A machine-learned model estimated all of the following values to approximate the stated functional; they are not calculations or measurements. Some random noise has been added.

Q: What is the ML-estimated r2SCAN energy of segregation (dopant at the optimal interface site minus dopant in the semiconductor) for the Ga_Si substitutional defect at the Sn/Si(111) interface (remark: an idealized interface)? A: -0.4 eV.
The interface segregation energy (lowest-energy interface site minus semiconductor bulk site) that ML-estimated r2SCAN assigns to an extra B atom between lattice sites placed at the HfIr3-on-Si(001) interface (remark: an idealized interface) is -2.8 eV.
The segregation energy per atom (most stable interface position minus a position inside the semiconductor) obtained with ML-estimated r2SCAN for interstitial Sc at the buried interface of TaC-covered SiGe(001) (remark: an idealized interface) is -2.3 eV.
Next is the Hf interstitial at the junction of ErPt3 (relaxed from COD 1524324) and SiGe(001) (remark: an idealized interface), where ML-estimated r2SCAN puts the minimum segregation energy (interface minus semiconductor interior, at the most favourable site) at -3.43 eV.
The ML-estimated r2SCAN value of the interfacial segregation energy (energy at the preferred interface site, taking the semiconductor interior as zero) for an extra Pt atom between lattice sites at the junction of Ti and Ge(110) (remark: an idealized interface) is -3.1 eV.
For a system consisting of a single Cr interstitial placed at the Ni2Si (Co2Si type)-on-Ge(111) interface (remark: an idealized interface), the ML-estimated r2SCAN interfacial dopant segregation energy is -2.42 eV.
[ML-estimated r2SCAN] The dopant segregation energy (positive if the dopant prefers the semiconductor interior to every interface site) for an extra vanadium atom between lattice sites at the interface between Ir (fcc) and SiGe(110) (remark: an idealized interface) is about -2.28 eV.
Next is the Pd2Ge/Si(111) heterointerface hosting the Sc_i defect (remark: an idealized interface), where ML-estimated r2SCAN puts the segregation energy (best interface site versus semiconductor bulk, negative values favour pile-up) at -2.01 eV.
For the Hf5Si3/SiGe(110) heterointerface hosting the P_Si substitutional defect (remark: an idealized interface), the segregation energy (energy change on moving the dopant from inside the semiconductor to its most stable interface site) expected from ML-estimated r2SCAN is about -1.87 eV.
The segregation energy per dopant atom for the Mg/Si(001) interface with F at an interstitial site (remark: an idealized interface), according to ML-estimated r2SCAN, is -3.00 eV.
Result for interstitial O at the Si(001) face beneath a layer of Cr3Ga (remark: an idealized interface), ML-estimated r2SCAN level, segregation energy (negative when the best interface site is more stable than a site inside the semiconductor): about -0.8 eV.
The ML-estimated r2SCAN best-site segregation energy for the Sb-on-Si substitution at the interface between PdCu3 (relaxed from COD 5910109) and SiGe(110) (remark: an idealized interface) is about -1.14 eV.
In this work, the best-site segregation energy for substitutional Te at the interface between amorphous Al0.6Ti0.4O1.7 and Si(001) (remark: an idealized interface; a learned potential made the glass) at the ML-estimated r2SCAN level is -1.34 eV.
The segregation energy (negative when the best interface site is more stable than a site inside the semiconductor) for a single Zn atom replacing Si at the interface between amorphous Si0.9Ge0.1O2 and Si(001) (remark: an idealized interface; a learned potential made the glass), according to ML-estimated r2SCAN, is -0.9 eV.
